Surrogate-model predictions for known or invented materials (not simulated directly).

We ran ML-DFT-r2SCAN on monoclinic Ta4V8Si7Sn14Ge3 (space group C2) and found that its vibrational Helmholtz free energy at 100 K is 31.1 meV/atom.